Machine-learning estimates for possibly hypothetical materials (not simulated directly)

crystal & method & free energy of segregation to grain boundaries [eV] \\
\hline
Tc in Al at 750 K & ML-r2SCAN & -0.27 \\
I in the Cu matrix (T = 400 K) & ML-r2SCAN & -1.32 \\
I in the Ir matrix (T = 900 K) & ML-r2SCAN & -1.75 \\
In in the Pt matrix (T = 850 K) & ML-r2SCAN & -0.16 \\
H in the Ru matrix (T = 750 K) & ML-r2SCAN & -0.49 \\
Ba in the Mo matrix (T = 600 K) & ML-r2SCAN & -2.54 \\
Hf dissolved in Co (hcp) at 550 K & ML-r2SCAN & -0.68 \\
Tl in the Al matrix (T = 750 K) & ML-r2SCAN & -0.74 \\
Ta in Ni at 800 K & ML-r2SCAN & -0.50 \\
In in the Co matrix (T = 750 K) & ML-r2SCAN & -0.68 \\
Pt in the Ti matrix (T = 650 K) & ML-r2SCAN & -0.42 \\
Pt in Au at 700 K & ML-r2SCAN & -0.06 \\
Mg in the Al matrix (T = 900 K) & ML-r2SCAN & -0.31 \\
K in Ni at 500 K & ML-r2SCAN & -2.02 \\
Mg in Al at 550 K & ML-r2SCAN & -0.32 \\
Au in the Al matrix (T = 400 K) & ML-r2SCAN & -0.47 \\
Hg in Pt at 600 K & ML-r2SCAN & -0.34 \\
Re in the Cu matrix (T = 450 K) & ML-r2SCAN & -0.27 \\
B in the Co matrix (T = 400 K) & ML-r2SCAN & -1.47 \\
Pt in the W matrix (T = 750 K) & ML-r2SCAN & -1.72 \\
V in W at 800 K & ML-r2SCAN & -0.16 \\
Ba in hcp Co at 450 K & ML-r2SCAN & -2.07 \\
Ge in the Cu matrix (T = 450 K) & ML-r2SCAN & -0.40 \\
Zn in the Pt matrix (T = 400 K) & ML-r2SCAN & -0.01 \\